Estimated by a model fitted to DFT

Task: estimate the ML-predicted HSE06 result for Ag on C's site next to interstitial F in 4H-SiC.
Answer: stabilization energy of the pair in Ag_C(0) + F_i(-1) → Ag_C–F_i(-1) 1.3 eV

Task: estimate the ML-predicted HSE06 result for one O atom in place of a host F atom paired with substitutional Zr on the Ca site at nearest-neighbour distance in fluorite CaF2.
Answer: binding energy for all-neutral constituents 4.67 eV

Task: estimate the surrogate HSE06 result for the Nb_Ga substitutional defect as a nearest neighbour of the Be interstitial in zinc-blende GaAs [F-43m].
Answer: binding energy evaluated at mid-gap 0.45 eV

Q: What does estimated HSE06 give for a nearest-neighbor pair of Y in place of one Ga atom and Sc substituting for Ga in hexagonal GaN?
A: The binding energy for all-neutral constituents is 0 eV.

Task: estimate the ML-predicted HSE result for vanadium substituting for silicon paired with antimony substituting for silicon in zinc-blende Si0.5Ge0.5 [F-43m] (compositionally ordered alloy).
Answer: pairing energy (> 0 is attractive) for neutral pair from neutral constituents 0.83 eV

Task: estimate the surrogate HSE06 result for Sr on Zr's site next to Ta on Zr's site in monoclinic ZrO2.
Answer: E_B (neutral) 3.42 eV

Q: What does ML-HSE06 give for a vacancy of O next to interstitial Cu in monoclinic HfO2 [P21/c]?
A: The binding energy (positive if they attract) (v_O(0) + Cu_i(-1) → v_O–Cu_i(-1)) is 1.49 eV.

Q: What does surrogate HSE06 give for a complex of nitrogen substituting for oxygen and tin substituting for gallium in beta-Ga2O3?
A: The energy gain upon N_O(0) + Sn_Ga(+1) → N_O–Sn_Ga(+1) is -0.01 eV.

Task: estimate the ML-predicted HSE06 result for S substituting for Si in the first coordination shell of Cr at an interstitial site in Si-I.
Answer: complex binding energy, S_Si(0) + Cr_i(0) → S_Si–Cr_i(0) 1.4 eV

Q: What does ML-estimated HSE06 give for Al on C's site next to interstitial Cl in cubic diamond (C)?
A: The binding energy for all-neutral constituents is 4.13 eV.

Q: What does surrogate HSE06 give for a complex of the Nb-on-Al substitution and the In-on-Al substitution at nearest-neighbour separation in θ-Al2O3 [C2/m]?
A: The charge-neutral pair binding energy is 0.15 eV.

Task: estimate the surrogate HSE06 result for the nearest-neighbour pair of a single Nb atom replacing In and one Ge atom in place of a host In atom in bixbyite In2O3.
Answer: binding energy (positive if they attract) (between neutral defects) -0.48 eV

Q: What does ML-predicted HSE06 give for the 1NN complex of substitutional C on the O site with one N atom in place of a host O atom in tetragonal rutile SnO2?
A: The energy gain upon C_O(+5) + N_O(0) → C_O–N_O(+5) is 3.01 eV.

Q: What does surrogate HSE06 give for Zr replacing an Al atom beside Sb substituting for Al in wurtzite AlN?
A: The binding energy (positive if they attract) (between neutral defects) is 0.97 eV.

Q: What does surrogate HSE06 give for the 1NN complex of an extra Li atom between lattice sites with K at an interstitial site in alpha-quartz SiO2 [P3221]?
A: The complex binding energy, K_i(-1) + Li_i(+1) → K_i–Li_i(0) is 2.09 eV.

Q: What does estimated HSE06 give for the Li_La-Mg_Al complex in rhombohedral LaAlO3 [R-3c]?
A: The energy released by the reaction Li_La(+1) + Mg_Al(-1) → Li_La–Mg_Al(0) is 0.87 eV.

Q: What does ML-HSE06 give for Na on the Zr sublattice immediately neighbouring the Na_Zr substitutional defect in zircon-type ZrSiO4?
A: The charge-neutral pair binding energy is 1.13 eV.

Task: estimate the ML-HSE06 result for the first-neighbour pair formed by Ge occupying one Zr site and In occupying one Zr site in Hf0.5Zr0.5O2 in hafnia's polar orthorhombic form, with Hf and Zr in alternate (001) planes.
Answer: energy gain upon Ge_Zr(+1) + In_Zr(-1) → Ge_Zr–In_Zr(0) 0.36 eV

Task: estimate the surrogate HSE06 result for a Mg atom occupying an Y site next to Mn on the Y site in C-type Y2O3.
Answer: neutral-state association energy 1.36 eV

Task: estimate the ML-estimated HSE06 result for substitutional Re on the Ga sublattice next to substitutional Sn on the Ga sublattice in crystalline InGaZnO4, with Ga and Zn ordered in rows.
Answer: binding energy when E_F lies at mid-gap -0.91 eV

Q: What does ML-estimated HSE06 give for a complex of titanium at a germanium site and an extra, interstitial manganese atom in alpha-quartz GeO2 [P3121]?
A: The Fermi-level-dependent binding energy at mid-gap is 0.24 eV.

Q: What does ML-predicted HSE06 give for Ag substituting for Si as a nearest neighbour of the Se_N substitutional defect in Si2N2O [Cmc21]?
A: The fixed-charge binding energy for Ag_Si(0) + Se_N(+1) → Ag_Si–Se_N(+1) is 1.36 eV.

Task: estimate the ML-estimated HSE06 result for a complex of a vacancy left by a missing O atom and substitutional F on the O site at nearest-neighbour separation in Cu2O [Pn-3m].
Answer: binding energy (positive if they attract) (F_O(+1) + v_O(0) → F_O–v_O(+1)) -0.08 eV

Q: What does surrogate HSE06 give for a single Ca atom replacing Zn with a single Ca atom replacing Zn as its nearest neighbour in wurtzite ZnO?
A: The binding energy associated with Ca_Zn(0) + Ca_Zn(0) → Ca_Zn–Ca_Zn(0) is -0.08 eV.